Output of a DFT surrogate for materials that may not exist:

With ML-HSE06, we obtain for Nd$_2$SnS$_5$ in Pbam, No. 55 an electronic part of the relative permittivity (ε$_{el}$) of 8. Calculations on a fcc Au(110) contact to orthorhombic ScAlO$_3$(001) with ML-r2SCAN+rVV10 with HSE06 band edges (remark: this method failed a lab check) yield an n-SBH of 3.7 eV. Calculations on Fe$_3$GaTa$_4$O$_{16}$ in P2/m, No. 10 with ML-r2SCAN+U (remark: without LO-TO splitting) yield a top zone-centre optical mode of 867 1/cm. Calculations on CsRbBaNpS$_4$ in P-1, No. 2 (absolute temperature 300 K) with ML-r2SCAN+rVV10 yield a lattice thermal conductivity κ$_{pure}$ of isotopically pure material of 1.6 W m⁻¹ K⁻¹. With ML-r2SCAN on a learned potential's paths, we obtain for Ni$_{i}$ migration in HfGa$_5$Ni$_2$Ge$_2$ in Fmmm, No. 69 (path: the easiest) a migration energy ΔE$_m$ of 0.8 eV. Calculations on LaNiCu$_2$ in P-1, No. 2 with ML-r²SCAN yield an E$_f$ of -0.2 eV per atom. Calculations on Rb$_2$SbO$_2$(PO$_4$) in Pnma, No. 62 with ML-r²SCAN yield an E$_f$ of -2.1 eV per atom. Calculations on Co in contact with β-Ga$_2$O$_3$(001) with ML-r2SCAN with HSE06 band edges (remark: this method failed a lab check) yield an n-SBH of 0.9 eV.